Neural-network predictions for known or invented materials

- As<sub>3</sub>Lu<sub>3</sub>TeZn (I-43m, no. 217): ML-DFT (r2SCAN) v<sub>m</sub> 2.55 km s⁻¹
- intermetallic Ba<sub>2</sub>MgAu<sub>4</sub>Ga<sub>3</sub> (P-4m2, no. 115): ML-DFT (r2SCAN) v<sub>m</sub> 1.40 km s⁻¹
- YFe6P4 (P-6m2): ML-DFT (r2SCAN) v<sub>m</sub> 4.17 km s⁻¹
- CCo<sub>2</sub>Si<sub>2</sub>Y<sub>2</sub> (C2/m, no. 12): ML-DFT (r2SCAN) v<sub>m</sub> 4.27 km s⁻¹
- intermetallic CuRe<sub>3</sub>Mo<sub>5</sub>Ru (P4/mmm, no. 123): ML-DFT (r2SCAN) v<sub>m</sub> 3.46 km s⁻¹
- TaNbTiC (P63mc): ML-DFT (r2SCAN) v<sub>m</sub> 3.49 km s⁻¹
- intermetallic WRh<sub>3</sub>Al<sub>2</sub> (P4/mmm, no. 123): ML-DFT (r2SCAN) v<sub>m</sub> 3.95 km s⁻¹
- Sc2GeAs (P4/m): ML-DFT (r2SCAN) v<sub>m</sub> 3.57 km s⁻¹